Estimates, from a fitted model

Columns: ML-estimated formation energy [eV atom⁻¹]; ML-estimated Debye temperature [K]; ML-estimated thermal conductivity k [W/(m K)]; ML-estimated bulk modulus [gigapascals]; ML-estimated highest phonon frequency [cm-1]
IrRb₂I₆, -0.86 103 0.62 13.8 183
TlKO₂, -1.21 290 3.19 84 437
ClAl₄, -0.43 408 28.2 58 384
SiGe₂Ni, -0.17 389 38.3 119 354
Zn2Ni, -0.24 350 79 118 249
Mg₂NH, -0.67 703 8.3 79 1055
Sc3CeO, -1.35 340 10.2 77 370
MoCs₂I₆, -0.98 98.4 0.56 11.8 210